Estimated by a model fitted to DFT

estimated HSE06 gives the Ga-on-Si substitution with the Cl-on-Si substitution as its nearest neighbour in 4H-SiC a binding energy (positive if they attract) (Cl_Si(+1) + Ga_Si(-1) → Cl_Si–Ga_Si(0)) of 0.73 eV. surrogate HSE06 predicts that B substituting for Hf immediately neighbouring a single Mg atom replacing Hf in baddeleyite-type HfO2 has a charge-neutral pair binding energy of 1.37 eV. ML-HSE06 predicts that the complex formed by the vanadium interstitial and the silicon vacancy in α-quartz SiO2 has an E_bind (isolated defects minus complex) for V_Si⁰ + vanadium_i²⁺ ⇌ (V_Si-vanadium_i)²⁺ of 3.24 eV. ML-predicted HSE06 predicts that the Be_i-Li_i pair in β-Ga2O3 has a defect-pair binding energy for Be_i(+2) + Li_i(+1) → Be_i–Li_i(+3) of -0.56 eV. ML-estimated HSE06 predicts that a complex of interstitial Li and a Li interstitial in alpha-Al2O3 has a pair binding energy for a Fermi level at mid-gap of -0.22 eV. ML-HSE06 predicts that Se at a site normally held by N paired with Zr occupying one Ga site at nearest-neighbour distance in wurtzite GaN [P63mc] has a neutral binding energy of -0.68 eV. ML-predicted HSE06 predicts that Ga in place of one Si atom beside Al replacing a Si atom in silicon has a binding energy of the neutral pair of 0.6 eV. ML-predicted HSE06 gives Ga on Hf's site next to interstitial O in HfZrO4 [Pc] (an ordered alloy) a binding energy for E_F pinned at the host's own trapped hole's level of 0.74 eV.